About these data: all values are estimated by a machine-learned model of the named method and are neither calculated nor measured. Some random noise has been added.

What does ML-estimated DFT-r2SCAN give for the segregation energy per atom (most stable interface position minus a position inside the semiconductor) of the zinc interstitial at the Be5Au/Si(001) interface (remark: an idealized interface)? -2.1 eV.
The short answer is that the ML-estimated DFT-r2SCAN bulk-to-interface transfer energy (dopant energy at the best interface site minus that in the semiconductor) for gallium substituting for Si at the boundary between Si(001) and a film of a-Y0.6B0.4O1.5 (remark: an idealized interface; a learned potential made the glass) is -0.2 eV.
In ML-estimated DFT-r2SCAN, the bulk-to-interface segregation energy associated with the hydrogen interstitial at the interface between RhGe and Si(001) (remark: an idealized interface) is -1.0 eV.
Estimated solute segregation energy (energy with the dopant at its preferred interface site less that with it in the semiconductor) for magnesium substituting for Si at the Si(001) face beneath a layer of a-Sc0.8Y0.2O1.5 (remark: an idealized interface; a learned potential made the glass) (ML-estimated DFT-r2SCAN): -1.29 eV.
With the ML-estimated DFT-r2SCAN functional, the best-site segregation energy (interface minus semiconductor interior) for the sulfur-on-Ge substitution at the Zn/Ge(001) interface (remark: an idealized interface) works out to about -2.6 eV.
Going by ML-estimated DFT-r2SCAN, the dopant segregation energy (positive if the dopant prefers the semiconductor interior to every interface site) for the Ta_i defect at the interface of MoN on Si(001) (remark: an idealized interface) should be -2.43 eV.
The ML-estimated DFT-r2SCAN number for the segregation energy (minimum dopant energy over interface sites minus its energy within the semiconductor) of an extra copper atom between lattice sites where TaNi2 (relaxed from COD 1522278) meets SiGe(001) (remark: an idealized interface) is -1.6 eV.
Q: What is the ML-estimated DFT-r2SCAN best-site segregation energy (interface minus semiconductor interior) for interstitial copper where a-Al2Si2O7 meets Ge(001) (remark: an idealized interface; a learned potential made the glass)? A: about -1.3 eV.
For the segregation energy per dopant atom of the nickel interstitial at the plane of contact between HfMo2 and Si(110) (remark: an idealized interface), ML-estimated DFT-r2SCAN yields -2.2 eV.
ML-estimated DFT-r2SCAN predicts the energy of segregation (dopant at the optimal interface site minus dopant in the semiconductor) for an extra hafnium atom between lattice sites sitting between the alpha-FeSi2 film and the Ge(001) surface (remark: an idealized interface) to be -4.7 eV.
Method: ML-estimated DFT-r2SCAN; property: segregation energy (final minus initial energy as the dopant leaves the semiconductor interior for the best interface site); structure: sulfur at an interstitial site at the junction of CaSi and SiGe(001) (remark: an idealized interface); value: -4.1 eV.
Evaluating the segregation energy (negative when the best interface site is more stable than a site inside the semiconductor) for a single tin atom replacing Ge at the Os (hcp)/Ge(111) interface (remark: an idealized interface) with ML-estimated DFT-r2SCAN gives -0.03 eV.
According to ML-estimated DFT-r2SCAN, the segregation energy per atom (most stable interface position minus a position inside the semiconductor) for one silver atom in an interstitial position where Zr5Ge3 meets Ge(111) (remark: an idealized interface) equals -1.6 eV.
Note on the Hf_i defect located at the Si(001)/Cr3Si boundary (remark: an idealized interface): energy of segregation (dopant at the optimal interface site minus dopant in the semiconductor) with ML-estimated DFT-r2SCAN is -3.8 eV.
Based on ML-estimated DFT-r2SCAN, the interface segregation energy (lowest-energy interface site minus semiconductor bulk site) for an interstitial sodium atom at the interface of Ge(001) with an overlayer of Er3Si5 (remark: an idealized interface) is estimated at about -0.8 eV.
